Compound; Space group; System; Functional; Four-phonon share of heat-carrying phonon scattering in per cent
Bi₂Pd₄Sb₂Ti₃; I4̄2m; 300 K; ML-r²SCAN; 4.20
NO₇TiV; Pna2₁; 300 K; ML-r²SCAN; 32.1
Fe5Mo2O12; Pmn21; at 300 K; ML-r2SCAN+U; 6.0
AuLiO₂; Cmcm; 300 K; ML-r²SCAN; 16.3
AgAl₂CuS₄; I4̄; 300 K; ML-r2SCAN+rVV10; 21.7
La5(O2)(VO4)3; P63/m; at 300 K; ML-r²SCAN; 8.0
CrO₃V; P2₁/c; 300 K; ML-r2SCAN+U; 3.20
MoNO₈P; P2₁/c; 300 K; ML-r²SCAN; 34.1
O₃Sr₂; R3̄; 300 K; ML-r2SCAN+rVV10; 5.9
RbI (rubidium iodide); Pm3̄m; 300 K; ML-r2SCAN+rVV10; 26.5
B₁₆CuMo₂O₁₀Zn; P1̄; 300 K; ML-r²SCAN; 10.6
Ag2AsFeSe4; I-4; at 300 K; ML-r²SCAN; 27.6
AlCrS₃; Pnma; 300 K; ML-r²SCAN; 4.46
Ba₃BiFeO₁₂Ti₃; R3m; 300 K; ML-r2SCAN+U; 14.2
Gd₂O₁₃Si₄Sr₂; C2/c; 300 K; ML-r²SCAN; 8.6
O₁₆Pd₇Ti; Immm; 300 K; ML-r²SCAN; 4.84
EuWO4F; P21/c; at 300 K; ML-r²SCAN; 13.1
BeMg₅N₄; Pmmn; 300 K; ML-r²SCAN; 6.7
O₅RaSrTm₂; Pnma; 300 K; ML-r²SCAN; 6.9
ZnSnP₂ (zinc tin diphosphide); I4̄2d; 300 K; ML-r2SCAN+rVV10; 12.9
GaPbPd₃SbZr₃; I4̄2d; 300 K; ML-r²SCAN; 3.19
BeSb₂SrZn; Cmc2₁; 300 K; ML-r2SCAN+rVV10; 11.6
AgCo₅O₈; F4̄3m; 300 K; ML-r²SCAN; 4.29
AlBO₄Sr; Ccc2; 300 K; ML-r²SCAN; 18.0
CoO₁₄S₂Te₂Y₂; P1̄; 300 K; ML-r2SCAN+U; 29.2
Y3BO6; Cmc21; at 300 K; ML-r²SCAN; 4.76
Bi₂O₆PdZn; R3; 300 K; ML-r2SCAN+U; 11.8
Ag₂GeS₃; Cmc2₁; 300 K; ML-r²SCAN; 34.4
CoMgO₆Ti; P3̄1c; 300 K; ML-r2SCAN+U; 6.3
LaCrSe3; Pnma; at 300 K; ML-r²SCAN; 6.2
AgO₆SbTi; C2/c; 300 K; ML-r²SCAN; 6.3
Ga₂N₃Si; P3̄m1; 300 K; ML-r²SCAN; 4.72